# Approximate values from a learned model (not simulated directly)

ML-r2SCAN+rVV10 run on C₁₃H₁₄O₄ (P1̄, No. 2) finished: G = 5.7 GPa
ML-HSE run on Tl₂SiAg₂SnO₆ (P2₁2₁2₁, No. 19), neutral vacant O site, O-rich finished: formation energy = 3.07 eV
an ML model of the study of adsorption in HSE06 (starting from r2SCAN's structures) run on MoPd₁₂Al₃(001) surface (P4/mmm, No. 123) finished: DFT-HSE06 adsorption energy of atomic fluorine = -0.18 eV
ML-r2SCAN+rVV10 with HSE06 band edges run on Fm-3m ThN(100) on Amm2 KNbO3(100) (remark: this method failed a lab check) finished: n-type Schottky barrier height = 0.04 eV
ML-r²SCAN run on ZrAl₂Cr₂Ru₂ (C2/m, No. 12) finished: bulk modulus B = 148 GPa
an ML model of the study of adsorption in HSE06+D4 (starting from r2SCAN's structures) run on Zn₈FeGa₃Se₉N₃(010) surface (P1, No. 1) finished: N adsorption energy (HSE06+D4) = 2.14 eV
ML-r²SCAN run on Ca6Ru3C2O2F28 (C2/m) finished: mean κ_lat at 300 K with no phonon–isotope scattering (r2SCAN phonon BTE) = 1.17 W m-1 K-1
ML-r²SCAN run on CuAl₃O₆ (Pna2₁, No. 33), at 300 K finished: lattice thermal conductivity κ_l in the absence of isotopic disorder = 9.5 W m-1 K-1
ML-r2SCAN+rVV10 run on a-Sr₀.₃₁B₀.₂₈Al₀.₂₃Si₀.₁₈O₀.₅₈₈N₀.₅₆₅ (remark: a learned potential made the glass) finished: formation energy = -2.14 eV atom⁻¹
ML-r2SCAN+rVV10 with HSE06 band edges run on I4/mcm BaTe2(101) on Fd-3m Ge(100) finished: barrier height for holes going from BaTe₂ to Ge = -0.45 eV
ML-r2SCAN with HSE06 band edges run on Cs₂IF₇ (C2/c, No. 15), vacant I site, in the growth that favours it most (remark: further charges may be stable) finished: defect formation enthalpy with the Fermi energy at midgap = 2.87 eV
ML-r²SCAN run on Zn2GeO4 (I-42d), Ge and Zn on each other's sites, charge: 0 finished: swap energy ΔE_swap for two nearby atoms = 2.17 eV
ML-r2SCAN with HSE06 band edges run on Nb/O-terminated diamond(110) (remark: this method failed a lab check) finished: n-type Schottky barrier height = 3.43 eV
ML-r²SCAN run on FrAc₂SbTe₂(101̄2) surface (P6₃/mmc, No. 194) finished: VBM depth below vacuum = 3.58 eV
ML-r2SCAN+rVV10 run on RuAl(110) coating on MgWO₄(1̄11) (wolframite structure) (remark: this method failed a lab check) finished: work of separation = 1.11 J m-2
ML-GGA-PBEsol run on CrNb₂Se₆ (C2/m, No. 12) finished: room-temperature resistivity = 138 uOhm cm
ML-r2SCAN+U+rVV10 run on CaSnO₃ (P4mm, No. 99) finished: bulk modulus B = 147 GPa
ML-r²SCAN run on Ag2SeO4 (Fddd), (011) surface finished: surface energy per unit area = 0.34 J m-2
ML-r²SCAN run on Y₃In₂Ga₂ (R3̄, No. 148) finished: ΔH_f = -0.64 eV atom⁻¹
ML-r2SCAN with HSE06 band edges run on Mg₅CdTe₆ (P1̄, No. 2), Te-on-Cd antisite (remark: further charges may be stable) finished: (+1/0) donor level above the valence band = 0.57 eV
ML-r2SCAN+rVV10 run on NaPuBr₆ (R3̄, No. 148) finished: predicted electronic band gap = 0.73 eV
ML-r²SCAN run on CsAuBr₄O₁₂ (P1̄, No. 2) finished: hole eff. mass = 14.6 m_e
ML-r2SCAN+rVV10 run on a-Hf₀.₄₉Sc₀.₃₄Zr₀.₁₇O₁.₁₃₅N₀.₄₆₃ (remark: a learned potential made the glass) finished: formation energy = -3.14 eV atom⁻¹
ML-r2SCAN+rVV10 run on BaS(100) on a Ta₂C(011̄1) substrate (remark: this method failed a lab check) finished: work of separation = 1.13 J m-2
ML-HSE run on LiZr₂RhPdCuSn₂ (P4̄m2, No. 115) finished: predicted electronic band gap = 0.00 eV
an ML model of the study of a defect (r2SCAN+rVV10, against HSE06's band edges) run on K₂Nb₃Cl₉ (C2/m, No. 12), Mg interstitial (remark: further charges may be stable) finished: defect formation energy E_f (E_F at midgap, most favorable chemical potentials) = 1.59 eV
ML-r²SCAN run on BaRaMgWO₆ (Fm3̄m, No. 225) finished: bulk modulus B = 137 GPa
an ML model of the study of adsorption in HSE06 (starting from r2SCAN's structures) run on Mn6GaGe (P-6m2), (10-10) surface finished: DFT-HSE06 adsorption energy of atomic carbon = 1.55 eV
an ML model of the study of a defect (r2SCAN, against HSE06's band edges, with one trapped carrier's self-interaction removed) run on Ba₃Al₃N₅ (C2/c, No. 15), Ti replacing Ba (remark: further charges may be stable) finished: defect formation energy E_f (E_F at midgap, most favorable chemical potentials) = 2.02 eV
ML-HSE06 + spin-orbit coupling run on Al0.375Ga0.625As/In0.1875Al0.5Ga0.3125P on GaAs(001) (remark: this method failed a lab check) finished: barrier height for electrons going from Al₀.₃₇₅Ga₀.₆₂₅As to In₀.₁₈₇₅Al₀.₅Ga₀.₃₁₂₅P = -0.32 eV
ML-r2SCAN+rVV10 with HSE06 band edges run on Sb₂Te₃(0001)/ZnTe(110) finished: barrier height for holes going from Sb₂Te₃ to ZnTe = 0.49 eV
ML-r²SCAN run on NiPtO3 (Cmcm), (100) surface, from the bulk band edges finished: VBM depth below vacuum = 6.23 eV